crystal, theory, remark, conduction band offset of Si with respect to Si0.78125Ge0.21875 [eV]
"Ge0.21875Si0.78125/Si heterostructure, (110) orientation, at the in-plane lattice constant of AlAs", ML-HSE06 + SOC, this method failed a lab check, -0.1